Estimates, from a fitted model

Q: What is the ML-estimated bulk modulus of Cs3AgO2?
A: 18.6 GPa.
Does anyone have the ML-estimated bulk modulus B of Nb2AsN handy?
It's 225 GPa.
Lab notebook, p. 12: Si6SnS8, ML-estimated polycrystalline bulk modulus = 25.3 gigapascals
yeah CrCo2 has an ML-estimated incompressibility of 272 GPa
BaY0.44Ce0.56O2.925 / ML-estimated bulk modulus K / 102 gigapascals
pretty sure the ML-estimated bulk modulus of Rb4Si24 is 90 GPa
In BSe, ML-estimated bulk modulus is 35.4 gigapascals.